Approximate values: calculated results with some random noise added.

With exchange and correlation described by approximate HSE06, the binding energy E_b for neutral pair from neutral constituents (energy released on pairing) for hafnium replacing gallium next to lithium replacing gallium in beta-Ga2O3 is about 3.9 eV.
The approximate HSE06 data give the binding energy E_b for neutral pair from neutral constituents (energy released on pairing) for Mg on Al's site next to Sr on La's site in rhombohedral LaAlO3 (R-3c) as 0.41 eV.
In this work, the p-type Schottky barrier height for the Hf/α-Ga2O3 (0001) contact (remark: this method failed its lab check) at the approximate r²SCAN with HSE06 band edges level is about 4.76 eV.
This section concerns Be on Al's site next to Ca on Al's site in wurtzite AlN (P63mc) (remark: the host may rearrange around Be_Al–Ca_Al(+2); the host may rearrange around Be_Al–Ca_Al(+1)), whose ε(2+/+) − E_v in approximate HSE06 is -0.2 eV.
For the E_c − ε(4+/2+) of indium replacing gallium next to sulfur replacing oxygen in monoclinic Ga2O3 (remark: In_Ga–S_O(+4) may not be converged), approximate HSE06 yields 3.1 eV.
What does approximate HSE06 give for the ε(−/3−) − E_v of C on O's site next to interstitial F in monoclinic HfO2 (P21/c) (remark: the host may rearrange around C_O–F_i(-1); C_O–F_i can rearrange into a lower defect)? 4.02 eV.
In this work, the energy of segregation to the interface from within GaAs for Sn incorporated on Al or Ga sites at the Al0.5Ga0.5As/GaAs(001) heterojunction interface (1.56×10¹⁴ per cm²) at the approximate HSE06 level is about -0.09 eV.
Within approximate r²SCAN+rVV10 with HSE06 band edges, the barrier height for holes going from the film to the substrate for BaCu2O2 (001) with a NiO (100) overlayer comes to 0.00 eV.
The E(impurity at interface) − E(impurity in bulk Si) that approximate r²SCAN assigns to Te in place of Ge or Si at the interface of Si0.75Ge0.25 on Si(110) (1.19×10¹⁴ per cm²) (remark: the alloy is an ordered stand-in) is -0.1 eV.
For interstitial gold (Au_{i}) diffusion in HfO2 (P2_1/c, monoclinic, -1 charge state) (remark: The r2SCAN search in 96 sites also met a path whose top is at only about 1.6 eV), the migration barrier in the (1 0 0) plane at the approximate HSE06 level of theory is 1.9 eV.
For the S-doped Ru (10-13) GB (substitutional, loose site), approximate LDA (Quantum ESPRESSO, on a learned potential's structure, mesh ang: 32) gives the E_seg per defect as about -0.66 eV.
This section concerns the AlAs1−xPx (x = 0.375)/InxGa1−xP (x = 0.625) interface on a (110) GaAs substrate, whose barrier height for holes going from the first layer to the second layer in approximate HSE06+SOC is -0.19 eV.
Here the barrier height for holes going from the bottom layer to the top layer for monolayer WSi2N4 stacked on monolayer GeSe (remark: this method failed a lab check: barrier for holes) is given by approximate r²SCAN+rVV10 with HSE06 band edges as 0.7 eV.
Note on the Si0.75Ge0.25/Si(001) heterostructure with an interfacial Ge or Si atom replaced by Sb (1.69×10¹⁴ per cm²) (remark: the alloy is an ordered stand-in): E(Si site, interior of Si) − E(main interface site) with approximate r²SCAN is about 0.1 eV.
Property: lowest energy found relative to the nearest-neighbour configuration for defects 4.5 Å apart in charge state +2; system: germanium replacing gallium next to germanium replacing gallium in hexagonal GaN; approximate r²SCAN value: about -0.10 eV.
Turning to a vacant lanthanum site next to a vacant oxygen site in rhombohedral LaAlO3, the approximate PBE0 ε(2−/3−) − E_v amounts to 4.75 eV.
Property: binding energy E_b for N_{O}[−] + N_{O}[0] -> (N_{O}–N_{O})[−] (energy released on pairing); system: nitrogen replacing oxygen next to nitrogen replacing oxygen in tetragonal GeO2; approximate r²SCAN value: 0.02 eV.
The E(impurity at interface) − E(impurity in bulk Si) that approximate r²SCAN assigns to As in place of Si at the interface of GaP on Si(001) (0.84×10¹⁴ per cm²) is -0.2 eV.
